Estimates, from a fitted model

Table. ML-estimated bulk modulus [GPa].
Na(RhBi3)4 (Im-3), 72
Ni2PtO4 (Cmmm), 186
Sc2SnN, 115
Ag1.94Na0.05Te, 53
Lu2N, 116
ScY2PO6 (Pnma), 138
GdRhZn, 96
Na0.6H1.4MoO4, 36.7